ML estimates (not calculations)

Crystal & Space group & Theory & Result \\
\hline
ZrSc4Nb3CuIr & F-43m & ML-r²SCAN & imaginary part of the dielectric constant due to interband transitions at 5 eV 9.4 \\
CaCuAg4Bi2F16 & Cmce & ML-r²SCAN & electronic DOS at the Fermi energy 0.263 per eV per atom \\